Estimated by a model fitted to DFT

Q: What does estimated r2SCAN+rVV10 give for MgB₂ (101̄0) covered by ZrPtGe (001)?
A: The work of separation is 3.5 J/m².

Task: estimate the estimated r2SCAN+rVV10 result for Mo₃B₂ (110) covered by hexagonal Co (0001).
Answer: work of separation 5.7 J/m²

Q: What does estimated r2SCAN+rVV10 give for Pm-3m ZrIr3(111) on C2/c Ta2O5(100) (remark: this method failed a lab check: work of separation)?
A: The work of separation is 1.9 J/m².

Q: What does estimated r2SCAN+rVV10 give for cubic CdS (110) covered by YIr₂ (100) (remark: this method failed a lab check: work of separation)?
A: The work of separation is 1.8 J/m².

Task: estimate the estimated r2SCAN+rVV10 result for SrTl (100) covered by MoP (0001).
Answer: work of separation 2.8 J/m²

Task: estimate the estimated r2SCAN+rVV10 result for Mo₂B (001) covered by HoTl (110).
Answer: work of separation 3.3 J/m²

Task: estimate the estimated r2SCAN+rVV10 result for P63/mmc Co(10-11) on C2/m Sc2Si2O7(110) (remark: this method failed a lab check: work of separation).
Answer: work of separation 1 J/m²

Q: What does estimated r2SCAN+rVV10 give for TaSe₃ (001) covered by WC (101̄0)?
A: The work of separation is 1.1 J/m².

Q: What does estimated r2SCAN+rVV10 give for I4/mcm Ta2B(001) on Pm-3m ScPd3(110)?
A: The work of separation is 4.4 J/m².

Q: What does estimated r2SCAN+rVV10 give for Li₂Te (110) covered by Ta₂GaC (0001) (remark: this method failed a lab check: work of separation)?
A: The work of separation is 1.5 J/m².

Q: What does estimated r2SCAN+rVV10 give for V₃Sn (100) covered by Ni₃S₂ (101̄1)?
A: The work of separation is 3 J/m².

Task: estimate the estimated r2SCAN+rVV10 result for Y₃Ge₅ (010) covered by HoTl (110).
Answer: work of separation 1.8 J/m²

Task: estimate the estimated r2SCAN+rVV10 result for TaNi₃ (001) covered by Pd (110).
Answer: work of separation 3.9 J/m²

Task: estimate the estimated r2SCAN+rVV10 result for P21/m Ir4Si5(001) on Fm-3m CeO2(110) (remark: this method failed a lab check: work of separation).
Answer: work of separation 2.2 J/m²

Task: estimate the estimated r2SCAN+rVV10 result for P63/mmc Hf2S(0001) on Fm-3m Na2O(111) (remark: this method failed a lab check: work of separation).
Answer: work of separation 0.6 J/m²

Q: What does estimated r2SCAN+rVV10 give for Pbcn Mo2C(101) on Fm-3m PrH2(111)?
A: The work of separation is 2.7 J/m².

Task: estimate the estimated r2SCAN+rVV10 result for Ti₃B₄ (001) covered by Cr (100).
Answer: work of separation 3.3 J/m²

Q: What does estimated r2SCAN+rVV10 give for Bi₂OS₂ (001) covered by ZnSnAs₂ (110)?
A: The work of separation is 0.4 J/m².

Task: estimate the estimated r2SCAN+rVV10 result for YSe (100) covered by Mo₃B₂ (100).
Answer: work of separation 2.4 J/m²

Task: estimate the estimated r2SCAN+rVV10 result for BaZnO₂ (101̄0) covered by CdF₂ (111).
Answer: work of separation 1.2 J/m²

Task: estimate the estimated r2SCAN+rVV10 result for ZnF₂ (100) covered by cubic GeTe (100).
Answer: work of separation 0.3 J/m²

Q: What does estimated r2SCAN+rVV10 give for Fe₄N (100) covered by Bi (0001)?
A: The work of separation is 1.8 J/m².

Q: What does estimated r2SCAN+rVV10 give for Pm-3m VTc(110) on P63mc AlN(10-10) (remark: this method failed a lab check: work of separation)?
A: The work of separation is 2.8 J/m².

Q: What does estimated r2SCAN+rVV10 give for P6/mmm HfB2(11-20) on P-3m1 SrMg2As2(10-11) (remark: this method failed a lab check: work of separation)?
A: The work of separation is 1.5 J/m².

Q: What does estimated r2SCAN+rVV10 give for NaHoS₂ (101̄4) covered by Au (111) (remark: this method failed a lab check: work of separation)?
A: The work of separation is 0.9 J/m².

Q: What does estimated r2SCAN+rVV10 give for PtS (110) covered by V₂B₃ (010) (remark: this method failed a lab check: work of separation)?
A: The work of separation is 3.7 J/m².

Q: What does estimated r2SCAN+rVV10 give for Ba₂HfS₄ (001) covered by CaCN₂ (011̄2)?
A: The work of separation is 0.5 J/m².

Q: What does estimated r2SCAN+rVV10 give for Im-3m Fe(110) on P4/nmm LaCuOSe(101) (remark: this method failed a lab check: work of separation)?
A: The work of separation is 1.9 J/m².

Task: estimate the estimated r2SCAN+rVV10 result for Au (001) bonded to Ti-ended Mn5Si3-structured Ti₅Si₃ (0001) (remark: this method has passed no lab check, and failed one on pairs that react).
Answer: work of separation 3.7 J/m²

Q: What does estimated r2SCAN+rVV10 give for rhombohedral LaAlO₃ (011̄2) covered by SrWO₄ (001)?
A: The work of separation is 1.2 J/m².

Task: estimate the estimated r2SCAN+rVV10 result for NiSi₂ (110) covered by Ti₃O (101̄0).
Answer: work of separation 3 J/m²

Q: What does estimated r2SCAN+rVV10 give for Fm-3m Co2MnGe(100) on I41/amd YSi2(001)?
A: The work of separation is 4.9 J/m².